Estimates from a network trained on simulations for possibly hypothetical materials

ML-HSE06 gives TlBiHf$_2$(CrO$_3$)$_4$ [P-1, #2] an estimated band gap of 2.69 eV.

an ML model of an optimally tuned hybrid with spin-orbit coupling predicts that Sr$_2$Cu$_2$O$_3$ [Cmme, #67] has an estimated band gap of 3.67 eV.

ML-HSE06 gives La6W2TeO18 [P42/mnm] an estimated band gap of 4.24 eV.

ML-DD-r²SCANH with spin-orbit coupling gives CH$_3$I [Pnma, #62] an estimated band gap of 5.75 eV.

ML-HSE06 gives LiSr$_6$Y$_2$O$_9$ [P-31m, #162] an estimated band gap of 0.00 eV.

ML-DD-RSH-CAM with spin-orbit coupling gives Si2P2H7 [P-1] an estimated band gap of 5.27 eV.

ML-HSE06 predicts that LaZrReH$_6$ [F-43m, #216] has an estimated band gap of 0.95 eV.

ML-HSE06 predicts that Ba2MgO5 [Pbca] has an estimated band gap of 4.62 eV.

ML-HSE06 gives Gd$_3$Y$_5$O$_{12}$ [P1, #1] an estimated band gap of 5.48 eV.

ML-HSE06 gives BaIn$_3$NbMo$_{11}$Te$_{12}$ [Pm, #6] an estimated band gap of 0.00 eV.

ML-DD-r²SCANH with spin-orbit coupling predicts that ZnSnP$_2$O$_7$ [P-1, #2] has an estimated band gap of 5.90 eV.

ML-HSE06 predicts that Ag8Bi12Te5C5S10 [Cmmm] has an estimated band gap of 0.17 eV.

ML-HSE06 gives PtSrTiTe$_3$ [P2$_1$/m, #11] an estimated band gap of 0.00 eV.

ML-HSE06 predicts that KMg$_4$TaSiS$_{10}$ [P-3m1, #164] has an estimated band gap of 1.77 eV.

ML-HSE06 gives Ba$_5$Mn$_4$HBrO$_{11}$ [Pbam, #55] an estimated band gap of 3.26 eV.

ML-HSE06 gives Li$_5$ZnSbTe$_2$ [P3m1, #156] an estimated band gap of 1.54 eV.

ML-HSE06 gives C$_{10}$H$_{22}$Br$_2$N$_4$O$_2$ [P-1, #2] an estimated band gap of 5.64 eV.

ML-HSE06+D3 predicts that Cu2HgTiTe4 [P-42m] has an estimated band gap of 1.29 eV.

ML-G0W0 with spin-orbit coupling predicts that SrCa$_2$ZnSe$_4$ [Cmcm, #63] has an estimated band gap of 3.44 eV.

ML-HSE06 predicts that Yb$_2$SnGeSe$_5$ [Pmc2$_1$, #26] has an estimated band gap of 0.33 eV.

ML-HSE06 gives ZrSi$_9$C$_{10}$ [P3m1, #156] an estimated band gap of 1.96 eV.

ML-HSE06 gives MnSc$_2$SnO$_6$ [R3, #146] an estimated band gap of 3.66 eV.

ML-HSE06 predicts that Ag$_2$V$_3$LaS$_6$ [P-62m, #189] has an estimated band gap of 0.35 eV.

ML-HSE06 predicts that CaCrAgF6 [P42nm] has an estimated band gap of 4.80 eV.

ML-HSE06 predicts that Ba$_2$PdPt$_4$Ge$_3$ [P-4m2, #115] has an estimated band gap of 0.00 eV.

ML-HSE06 gives Cu3P2 [P-1] an estimated band gap of 0.00 eV.

ML-HSE06 predicts that Cr$_4$O$_9$ [C2/c, #15] has an estimated band gap of 2.48 eV.

ML-HSE06 gives Li$_2$MnNpCl$_8$ [P2/m, #10] an estimated band gap of 2.41 eV.

ML-HSE06+D3 gives In$_2$Sb$_4$S$_9$ [P-3c1, #165] an estimated band gap of 0.77 eV.

ML-HSE06 predicts that CuFeHgAlTe$_4$ [P-1, #2] has an estimated band gap of 1.36 eV.

an ML model of an optimally tuned hybrid with spin-orbit coupling gives Ga$_7$AlF$_8$ [F-43m, #216] an estimated band gap of 2.45 eV.

ML-HSE06 predicts that LuYCl6 [R-3] has an estimated band gap of 6.11 eV.